Predictions of a model fitted to DFT for possibly hypothetical materials

[ML-r2SCAN+D4] GeSi₄Br₂ (P3̄m1): incompressibility = 35 GPa
[ML-r²SCAN] Sr9B60O20 (P21): incompressibility = 178 GPa
[ML-r2SCAN+rVV10] YBr2Cl (Cm): incompressibility = 13 GPa
[ML-r²SCAN] TaTiTe₄ (P2/m): incompressibility = 25 GPa